Surrogate-model predictions for known or invented materials (not calculations)

ML-r²SCAN+rVV10 run on single-layer GaSe/Fe(100) finished: unrelaxed work of adhesion = 1.81 J m⁻²
ML-r²SCAN+rVV10 run on single-layer MoSi2N4/HfTe2 finished: unrelaxed work of adhesion = 0.27 J m⁻²
ML-r²SCAN+rVV10 run on single-layer antimonene/Bi(01-12) finished: unrelaxed work of adhesion = 0.34 J m⁻²
ML-r²SCAN+rVV10 run on monolayer PtTe2 on VS2 finished: unrelaxed work of adhesion = 0.34 J m⁻²
ML-r²SCAN+rVV10 run on single-layer GaS/Fe(100) finished: unrelaxed work of adhesion = 1.95 J m⁻²
ML-r²SCAN+rVV10 run on single-layer ZrS3/ZrC(100) finished: unrelaxed work of adhesion = 0.58 J m⁻²
ML-r²SCAN+rVV10 run on single-layer MoS2/In(101) finished: unrelaxed work of adhesion = 0.46 J m⁻²
ML-r²SCAN+rVV10 run on monolayer Bi2Te3 on Ag(110) finished: unrelaxed work of adhesion = 0.84 J m⁻²
ML-r²SCAN+rVV10 run on single-layer SnS/Td-WTe2 finished: unrelaxed work of adhesion = 0.32 J m⁻²
ML-r²SCAN+rVV10 run on single-layer Bi2Se3/CuZn(110) finished: unrelaxed work of adhesion = 1.03 J m⁻²
ML-r²SCAN+rVV10 run on single-layer Sb2Te3/Co(0001) finished: unrelaxed work of adhesion = 1.46 J m⁻²
ML-r²SCAN+rVV10 run on monolayer TiS3 on Au(111) finished: unrelaxed work of adhesion = 0.64 J m⁻²
ML-r²SCAN+rVV10 run on single-layer SnSe/Sn(101) finished: unrelaxed work of adhesion = 0.54 J m⁻²
ML-r²SCAN+rVV10 run on single-layer SnS/Ir(110) finished: unrelaxed work of adhesion = 3.60 J m⁻²
ML-r²SCAN+rVV10 run on single-layer ZrNCl/In(001) finished: unrelaxed work of adhesion = 0.29 J m⁻²
ML-r²SCAN+rVV10 run on monolayer antimonene on Ni(100) finished: unrelaxed work of adhesion = 1.97 J m⁻²